Properties predicted by machine learning for possibly hypothetical materials (not first-principles results)

LaCoAu (Pnma), neutral La vacancy, La-rich / ML-r2SCAN / defect formation energy: 2.66 eV
ZnSO3·5H2O (#1) / ML-r2SCAN / clamped-ion permittivity ε_∞ computed with the r2SCAN functional: 2.42
Y9In3O2 (#164), (01-12) surface / ML-r2SCAN / surface energy per unit area: 1.04 J/m^2
Ni5Ga3 on In2AsP(001) / ML-r2SCAN / areal energy density of the interface: 0.88 J/m^2
CoCuBeSi (#129) / ML-r2SCAN / predicted VBM–CBM gap: 0.00 eV
Mg2MoO5 (#63), (010) surface, from the bulk band edges / ML-HSE06 / VBM depth below vacuum: 8.24 eV
Au on GaN(10-10) / ML-r²SCAN with HSE06 band edges (remark: this method failed a lab check) / Schottky barrier Φ_n: 1.38 eV
Sr8Te4Se3S (#166) / ML-HSE06 / predicted VBM–CBM gap: 2.48 eV
Sr7Pt3 (P4/mmm) / ML-r2SCAN / predicted VBM–CBM gap: 0.00 eV
Al3BC3 (#165), N substituting for C / an ML model of the study of a defect (r²SCAN, against HSE06's band edges) (remark: further charges may be stable) / defect formation energy at mid-gap under the most favorable growth conditions: -0.10 eV
ZnIn2Se4 (#82) / ML-r²SCAN+rVV10 / hole effective mass m_h*: 0.69 m_e
Cu2ZnGeTe3S (#8), Al substituting for Ge, at the allowed chemical potentials that minimize its formation energy / ML-r²SCAN+rVV10 with HSE06 band edges (remark: further charges may be stable) / energy of defect formation with the Fermi level at the gap centre: 0.50 eV
Sc2Tc3Ge (P63/mmc) / ML-PBEsol / predicted VBM–CBM gap: 0.00 eV
KInSe2 (C2/m) / ML-r²SCAN and HSE06 / ε_∞: 4.99
C20H10ClFI2O (P-1) / ML-r²SCAN+rVV10 / predicted VBM–CBM gap: 2.12 eV
amorphous Pb37Te32W31 oxide / ML-r²SCAN with HSE06's shift (remark: a learned potential made the glass; this method failed a lab check) / predicted E_g (Tauc): 3.74 eV
TaGa4Cu2Ru12 (#38) / ML-r2SCAN / formation energy per atom: -0.09 eV atom⁻¹
BaGa2Si2O8 (#15), K substituting for Ba, at the allowed chemical potentials that minimize its formation energy / ML-r²SCAN with HSE06 band edges (remark: further charges may be stable) / energy of defect formation with the Fermi level at the gap centre: 0.33 eV
P-62m Pd2Ge(11-21) on F-43m CdSe(110) / ML-r²SCAN+rVV10 with HSE06 band edges (remark: this method failed a lab check) / Schottky barrier Φ_n: 0.05 eV
Cu2MgGeSeS3 (#8), I substituting for S, at the allowed chemical potentials that minimize its formation energy / ML-r²SCAN with HSE06 band edges (remark: further charges may be stable) / energy of defect formation with the Fermi level at the gap centre: 1.76 eV
RbSn (#142) / ML-r2SCAN / bulk elastic modulus: 12.8 GPa
a-Ge–As–Te–Se (15 at.% Ge, 18 at.% As, 15 at.% Te and 52 at.% Se) / ML-r²SCAN+rVV10 (remark: a learned potential made the glass) / ΔE_f: -0.08 eV atom⁻¹
platinum containing dissolved phosphorus at 400 kelvin / ML-r2SCAN / segregation free energy at grain boundaries (ΔF_seg): -1.49 eV
a-ZrBaOx (Zr:Ba = 82:18) / ML-r²SCAN with HSE06's shift (remark: a learned potential made the glass; this method failed a lab check) / predicted E_g (Tauc): 5.20 eV